Rough figures, taken from calculations and perturbed at random

{"compound": "monoclinic Ga2O3", "system": "Be at a site normally held by Ga adjacent to Li substituting for Ga", "method": "approximate HSE06", "remark": "the host may rearrange around Be_Ga–Li_Ga(+1)", "transition level above valence band (+1/0) [eV]": 1.4}
{"compound": "diamond cubic Si", "space_group": "Fd-3m", "system": "Au on Si's site next to Se on Si's site", "method": "approximate HSE06", "energy of the +1/0 transition above the valence band top [eV]": 0.9}
{"compound": "bixbyite Sc2O3", "system": "first-neighbour pair formed by F on the O sublattice and Al on the Sc sublattice", "method": "approximate HSE06", "ε(0/-1) above the valence band maximum [eV]": 4.99}
{"compound": "CuAu-I ordered InGaAs2", "system": "V_As vacancy paired with a vacancy on the gallium site, an ordered alloy", "method": "approximate HSE06", "0/-2 ionization level above the VBM [eV]": 1.08}
{"compound": "α-quartz SiO2", "space_group": "P3221", "system": "B on Si's site next to interstitial Na", "method": "approximate HSE06", "thermodynamic charge transition level (+1/0) from the valence band [eV]": 0.7}
{"compound": "zircon-type HfSiO4", "system": "complex of substitutional P on the Si sublattice and Ti in place of one Hf atom", "method": "approximate HSE06", "+1/0 charge-state transition energy above the VBM [eV]": 3.49}
{"compound": "beta-Si3N4", "space_group": "P63/m", "system": "O interstitial beside a Si vacancy", "method": "approximate HSE06", "remark": "v_Si–O_i(-2) can rearrange into a lower defect; v_Si–O_i can rearrange into a lower defect", "-2/-3 ionization level above the VBM [eV]": 3.14}
{"compound": "fluorite CaF2", "system": "nearest-neighbour pair of H at an interstitial site and a vacant Ca site", "method": "approximate HSE06", "remark": "the host may rearrange around v_Ca–H_i(+1)", "+1/0 level, VBM-referenced [eV]": 1.42}
{"compound": "HfO2", "space_group": "Pca21", "system": "vacancy left by a missing O atom directly beside an extra H atom between lattice sites", "method": "approximate HSE06", "remark": "the atom fills the vacancy", "E(+1/-1) − E_VBM [eV]": 5.04}
{"compound": "2H-WSe2", "space_group": "P63/mmc", "system": "Cl on Se's site next to a vacancy of W", "method": "approximate HSE06", "remark": "at or just beyond a band edge in HSE06", "location of ε(+1/0) above the valence band edge [eV]": 0.26}
{"compound": "monoclinic ZrO2", "system": "carbon in place of one oxygen atom next to niobium on the zirconium site", "method": "approximate HSE06", "(-1/-2) level measured from the valence band maximum [eV]": 4.34}
{"compound": "alpha-Al2O3", "space_group": "R-3c", "system": "F on O's site next to interstitial H", "method": "approximate HSE06", "remark": "a lower state of F_O–H_i(+3) may be missing", "ε(+3/+2) − E_V [eV]": 0.31}